Estimated by a model fitted to DFT

| Crystal | Method | Remark | Work of separation [J/m²] |
|---|---|---|---|
| rock-salt PaN(111)/cubic LaPb3(111) interface | ML-r2SCAN+rVV10 | - | 2.3 |
| WC-type MoP(10-11)/hexagonal ZrB2(10-11) interface | ML-r2SCAN+rVV10 | - | 3.5 |
| hexagonal BN(0001)/half-Heusler YNiSb(110) interface | ML-r2SCAN+rVV10 | - | 0.4 |
| L21 Co2FeAl(110)/cubic NaF(100) interface | ML-r2SCAN+rVV10 | this method failed a lab check: work of separation | 0.4 |
| I4/mmm In(001) on P21/c TaON(100) | ML-r2SCAN+rVV10 | this method failed a lab check: work of separation | 0.7 |
| bcc Li(100)/cubic YP(100) interface | ML-r2SCAN+rVV10 | - | 0.9 |
| trigonal Ta2C(0001)/cubic ScS(100) interface | ML-r2SCAN+rVV10 | - | 2.4 |
| Cr(110)–W5Si3-type Mo5Si3(101) interface | ML-r2SCAN+rVV10 | this method has passed no lab check, and failed one on pairs that react | 4.1 |
| tetragonal Bi2O2Se(103)/hexagonal CuAlO2(10-10) interface | ML-r2SCAN+rVV10 | - | 0.9 |
| P-3m1 Sc2C(01-11) on Fm-3m Pb(100) | ML-r2SCAN+rVV10 | - | 1.4 |
| tetragonal Sn(101)/cubic BaNbO3(111) interface | ML-r2SCAN+rVV10 | - | 2.1 |
| P63/mmc K3P(0001) on Fd-3m MgAl2O4(111) | ML-r2SCAN+rVV10 | - | 2.1 |
| rhombohedral B6As(10-11)/cubic InP(110) interface | ML-r2SCAN+rVV10 | - | 2.2 |
| AgMg(110) on La-ended La2SiO5(010) (X1 oxyorthosilicate structure) | ML-r2SCAN+rVV10 | this method failed a lab check: a work of adhesion's change between two substrates | 0.9 |
| tetragonal CuAl2(211)/cubic Pd16S7(110) interface | ML-r2SCAN+rVV10 | - | 3.4 |
| fcc Au(110)/cubic LaMg2(111) interface | ML-r2SCAN+rVV10 | - | 3.3 |
| L12 ScRh3(100)/rock-salt LiH(100) interface | ML-r2SCAN+rVV10 | this method failed a lab check: work of separation | 2.8 |
| Y(0001)–anti-anatase-type Mo2N(101) interface | ML-r2SCAN+rVV10 | this method has passed no lab check, and failed one on pairs that react | 4 |
| tetragonal TiGa3(112)/cubic HoTl(110) interface | ML-r2SCAN+rVV10 | - | 2.2 |
| Fm-3m NaF(100) on Fm-3m SrSe(100) | ML-r2SCAN+rVV10 | - | 0.5 |
| P-6m2 TaN(10-11) on P63/mcm Ti5Si3(10-10) | ML-r2SCAN+rVV10 | - | 4.3 |
| P-62m SrP(10-10) on F-43m TiCoSb(110) | ML-r2SCAN+rVV10 | - | 1.7 |
| α-Ti3AlC2(0001)/cubic AgBr(111) interface | ML-r2SCAN+rVV10 | this method failed a lab check: work of separation | 2.8 |
| cubic MgAu(100)/TiSi2-type RuAl2(111) interface | ML-r2SCAN+rVV10 | this method failed a lab check: work of separation | 2.8 |
| cubic Pd3Sn(100)/tetragonal PaAs2(001) interface | ML-r2SCAN+rVV10 | - | 3.1 |
| La(001)–fluorite-type NiSi2(111) interface | ML-r2SCAN+rVV10 | this method has passed no lab check, and failed one on pairs that react | 2.9 |
| Nb(110) on V2O5(001) (shcherbinaite structure) | ML-r2SCAN+rVV10 | this method failed a lab check: a work of adhesion's change between two substrates | 3.3 |
| cubic AcH2(111)/cubic PdCu3(110) interface | ML-r2SCAN+rVV10 | - | 2.6 |
| rock-salt InTe(110)/bcc V(110) interface | ML-r2SCAN+rVV10 | - | 2.4 |
| α-Ga(111)/orthorhombic LaAsTe(001) interface | ML-r2SCAN+rVV10 | this method failed a lab check: work of separation | 1 |
| C15 HfMo2(110)/orthorhombic Ca2Si(011) interface | ML-r2SCAN+rVV10 | this method failed a lab check: work of separation | 2.4 |
| orthorhombic TiSi(110)/tetragonal Zr3GeO8(001) interface | ML-r2SCAN+rVV10 | this method failed a lab check: work of separation | 1.6 |